Estimated by a model fitted to DFT

According to ML-estimated r2SCAN+rVV10, a TiNiSn(110) [F-43m]/Cs<sub>2</sub>HgO<sub>2</sub>(001) [I4/mmm] stack has an ideal work of separation of 0.5 J m⁻².
According to ML-estimated r2SCAN+rVV10, a TlSe(100) [I4/mcm]/Ba<sub>2</sub>ZnSb<sub>2</sub>(110) [Ibam] stack has an ideal work of separation of 0.9 J m⁻².
According to ML-estimated r2SCAN+rVV10, a Pt(111) [Fm-3m]/PaN(111) [Fm-3m] stack has an ideal work of separation of 6 J m⁻².
At the ML-estimated r2SCAN+rVV10 level, an Au(100) [Fm-3m]/ZnTe(110) [F-43m] stack (remark: this method failed a lab check: work of separation) shows an ideal work of separation of 1.1 J m⁻².
According to ML-estimated r2SCAN+rVV10, a RbI(100) [Fm-3m]/HfZrO<sub>4</sub>(001) [P2<sub>1</sub>] [ferroelectric hafnia (100)] stack has an ideal work of separation of 0.5 J m⁻².
At the ML-estimated r2SCAN+rVV10 level, Ru(0001) on NiSi(011) (MnP structure) (remark: this method has passed no lab check, and failed one on pairs that react) shows an ideal work of separation of 4.4 J m⁻².
According to ML-estimated r2SCAN+rVV10, a Ti<sub>2</sub>GaN(0001) [P6<sub>3</sub>/mmc]/SrGa<sub>4</sub>(103) [I4/mmm] stack has an ideal work of separation of 3.1 J m⁻².
According to ML-estimated r2SCAN+rVV10, the interface between Au(111) and CaSnO<sub>3</sub>(001) (remark: this method failed a lab check: a work of adhesion's change between two substrates) has an ideal work of separation of 1 J m⁻².